Si3Ag6B2S11 (P3c1), (10-12) surface by an ML model of the study of adsorption in HSE06+D4 (starting from r2SCAN's structures) -> HSE06-D4 adsorption energy of CO -0.70 eV
(010)-oriented SrCa3Ag surface (Cm) by ML-DFT (r2SCAN) -> E_ad of S using r²SCAN -3.52 eV
Y2PdPb6 (P6/mmm), (10-10) surface by ML-DFT (r2SCAN) -> workfunction 3.80 eV
P6/mmm Li3N(10-10) on Pm-3m SrMg(100) by ML-r2SCAN+rVV10 (remark: this method failed a lab check) -> work of separation W_sep 1.05 J m-2
CaAmO(BO3) (Pnma), (210) surface by ML-r2SCAN+rVV10 -> ionization potential 3.86 eV
a-Ge0.24As0.05Te0.16Se0.55 by ML-DFT (r2SCAN) (remark: a learned potential made the glass) -> ε_s 10.4
In (I4/mmm), Fe at infinite dilution by ML-DFT (r2SCAN) -> E_sol relative to the pure solute element 1.42 eV
In0.3125Ga0.6875As0.4375P0.5625/ZnSe interface (substrate: GaAs0.25P0.75(110)) by ML-HSE06 + spin-orbit coupling (remark: this method failed a lab check) -> conduction band offset (ZnSe relative to In0.3125Ga0.6875As0.4375P0.5625) 0.15 eV
NaMgGdH6 (P-6) by ML-hybrid DFT (HSE06) -> estimated bandgap energy 4.07 eV
amorphous SiO2/HfO2 with an oxide layer of 75% Dy and 25% Na by ML-DFT (r2SCAN) (remark: a learned potential made the glass; this method failed a lab check; the HfO2 is largely crystalline) -> gate threshold voltage shift -0.805 V
ScAlPt4 (P-6m2) by ML-DFT (r2SCAN) -> formation energy from the elements -0.96 eV per atom
a-Si0.08Sb0.05Te0.87 by ML-r2SCAN+D3 (remark: a learned potential made the glass) -> formation energy 0.09 eV per atom